Machine-learning estimates, not calculations

Formula	Space group	System	Method	Remark	Result
4H-SiC	#186	(Zr<sub>C</sub>–Cr<sub>i</sub>) defect complex	ML-estimated DFT-HSE06	-	binding energy E<sub>b</sub> (neutral defects, energy released on pairing) 0.86 eV
beta-Ga<sub>2</sub>O<sub>3</sub>	#12	(Ta<sub>Ga</sub>–Fe<sub>i</sub>) defect complex	ML-estimated DFT-HSE06	-	binding energy E<sub>b</sub> (neutral defects, energy released on pairing) 0.27 eV
hafnon (HfSiO<sub>4</sub>)	-	(Mg<sub>Si</sub>–O<sub>i</sub>) defect complex	ML-estimated DFT-HSE06	-	binding energy E<sub>b</sub> (E<sub>F</sub> = E<sub>v</sub> + E<sub>g</sub>/2, energy released on pairing) -0.28 eV
monoclinic HfO2	P21/c	vacancy of O next to interstitial vanadium (V, which isn't a vacancy)	ML-predicted DFT-HSE06	shallow levels aren't counted	(−1/−2) charge transition level above the VBM 5.25 eV
zinc-blende GaP	#216	migration of the Br interstitial, charge state -1	ML-estimated DFT-r2SCAN	-	migration barrier 0.89 eV
zinc-blende Si<sub>0.5</sub>Ge<sub>0.5</sub>	-	(Sc<sub>Si</sub>–N<sub>i</sub>) defect complex, ordered mixed crystal	surrogate DFT-HSE06	shallow levels aren't counted	(0/−1) charge transition level above the VBM 0.58 eV
tungstenite (WS<sub>2</sub>)	#194	(Ca<sub>W</sub>–Nb<sub>W</sub>) defect complex	ML-DFT-HSE06	shallow levels aren't counted	(−2/−3) charge transition level above the VBM 1.28 eV
InGaZnO<sub>4</sub>	#10	(Fe<sub>Ga</sub>–V<sub>Ga</sub>) defect complex, ordered mixed crystal	ML-DFT-HSE06	shallow levels aren't counted	(0/−2) charge transition level above the VBM 1.63 eV
monoclinic ZrO<sub>2</sub>	#14	(Sn<sub>Zr</sub>–Sn<sub>Zr</sub>) defect complex	surrogate DFT-HSE06	shallow levels aren't counted	(−2/−4) charge transition level above the VBM 4.53 eV
low quartz (SiO<sub>2</sub>)	-	(K<sub>i</sub>–Si<sub>i</sub>) defect complex	estimated DFT-HSE06	-	binding energy E<sub>b</sub> (p-type limit, E<sub>F</sub> = E<sub>v</sub>, energy released on pairing) -1.55 eV
cubic BN	-	(C<sub>B</sub>–Cu<sub>i</sub>) defect complex	surrogate DFT-HSE06	shallow levels aren't counted	(+3/+2) charge transition level above the VBM 0.35 eV
bixbyite In<sub>2</sub>O<sub>3</sub>	#206	(Mo<sub>In</sub>–Sc<sub>In</sub>) defect complex	surrogate DFT-HSE06	shallow levels aren't counted	(+2/+1) charge transition level above the VBM 2.39 eV
Si	Fd-3m	Br migration by the interstitial mechanism, diamond-cubic, charge -1	estimated DFT-r2SCAN	-	migration barrier 1.14 eV
cubic diamond (C)	-	(Ge<sub>C</sub>–Be<sub>i</sub>) defect complex	ML-estimated DFT-HSE06	-	binding energy E<sub>b</sub> (neutral defects, energy released on pairing) 0.07 eV
hexagonal La<sub>2</sub>O<sub>3</sub>	#164	(N<sub>O</sub>–Ta<sub>La</sub>) defect complex	estimated DFT-HSE06	-	binding energy E<sub>b</sub> ((N<sub>O</sub>–Ta<sub>La</sub>)<sup>0</sup> from N<sub>O</sub><sup>-1</sup> + Ta<sub>La</sub><sup>+1</sup>, energy released on pairing) 0.71 eV
tetragonal SrTiO3	I4/mcm	C on O's site next to N on O's site	estimated DFT-HSE06	-	binding energy E<sub>b</sub> ((C<sub>O</sub>–N<sub>O</sub>)<sup>+3</sup> from C<sub>O</sub><sup>+4</sup> + N<sub>O</sub><sup>-1</sup>, energy released on pairing) 1.29 eV
zinc-blende GaAs	F-43m	Te on As's site next to interstitial Ni	ML-estimated DFT-HSE06	-	binding energy E<sub>b</sub> (neutral defects, energy released on pairing) 0.05 eV
wurtzite AlN	#186	migration of the Ti interstitial, charge state +3	ML-predicted DFT-HSE06	-	migration barrier 1.97 eV
B1 MgO	-	(Co<sub>i</sub>–Cr<sub>i</sub>) defect complex	ML-predicted DFT-HSE06	-	binding energy E<sub>b</sub> (neutral defects, energy released on pairing) 0.76 eV
rhombohedral LaAlO<sub>3</sub>	-	(P<sub>La</sub>–V<sub>O</sub>) defect complex	ML-predicted DFT-HSE06	shallow levels aren't counted	(+4/+2) charge transition level below the CBM 2.45 eV
α-Al2O3	R-3c	N on O's site next to Nb on Al's site	estimated DFT-HSE06	-	binding energy E<sub>b</sub> (p-type limit, E<sub>F</sub> = E<sub>v</sub>, energy released on pairing) -1.98 eV
zincite (ZnO)	-	(V<sub>O</sub>–Ni<sub>i</sub>) defect complex	ML-DFT-HSE06	-	binding energy E<sub>b</sub> ((V<sub>O</sub>–Ni<sub>i</sub>)<sup>+2</sup> from V<sub>O</sub><sup>+1</sup> + Ni<sub>i</sub><sup>+1</sup>, energy released on pairing) 0.45 eV
bixbyite Y<sub>2</sub>O<sub>3</sub>	-	(Sn<sub>Y</sub>–H<sub>i</sub>) defect complex	ML-DFT-HSE06	-	binding energy E<sub>b</sub> ((Sn<sub>Y</sub>–H<sub>i</sub>)<sup>+2</sup> from Sn<sub>Y</sub><sup>+1</sup> + H<sub>i</sub><sup>+1</sup>, energy released on pairing) -0.02 eV
diamond-cubic Ge	#227	(Zn<sub>Ge</sub>–Fe<sub>i</sub>) defect complex	surrogate DFT-HSE06	-	binding energy E<sub>b</sub> ((Zn<sub>Ge</sub>–Fe<sub>i</sub>)<sup>-1</sup> from Zn<sub>Ge</sub><sup>-2</sup> + Fe<sub>i</sub><sup>+1</sup>, energy released on pairing) 0.82 eV